Surrogate-model predictions

We ran surrogate HSE06 on Pt atom at an interstitial site carrying total charge 0 in ZrSiO4 (zircon-type) and found that its migration enthalpy is 0.63 eV. When the Cu_Ge-F_O complex in α-quartz GeO2 (P3121) is calculated with ML-HSE06, the energy gain upon Cu_Ge(0) + F_O(+1) → Cu_Ge–F_O(+1) is 1.33 eV. We ran estimated HSE06 on Mg on Si's site next to S on C's site in 4H-SiC and found that its complex binding energy, Mg_Si(-2) + S_C(+2) → Mg_Si–S_C(0) is 2.67 eV. We ran ML-estimated HSE06 on the 1NN complex of an interstitial Ni atom with As occupying one Zr site in monoclinic ZrO2 (P21/c) and found that its binding energy (positive if they attract) (As_Zr(-1) + Ni_i(0) → As_Zr–Ni_i(-1)) is 0.93 eV. When one C atom in place of a host O atom immediately neighbouring Sc on the Si sublattice in alpha-quartz SiO2 (P3221) is calculated with surrogate HSE06, the complex binding energy, C_O(+2) + Sc_Si(+1) → C_O–Sc_Si(+3) is 5.68 eV. We ran estimated HSE06 on F on O's site next to La on Be's site in wurtzite BeO (remark: shallow levels aren't counted) and found that its transition level for 0/-2 relative to the VBM is 7.8 eV. We ran surrogate HSE06 on Mn in interstitial configuration [+3] in Al2O3 (C2/m) (θ-phase) and found that its migration barrier is 0.89 eV. We ran estimated HSE06 on Si occupying one Hf site directly beside the Ag_Hf substitutional defect in Hf0.5Zr0.5O2 in hafnia's polar orthorhombic form, with Hf and Zr in alternate (001) planes and found that its binding energy (positive if they attract) (Ag_Hf(0) + Si_Hf(+1) → Ag_Hf–Si_Hf(+1)) is 0.81 eV.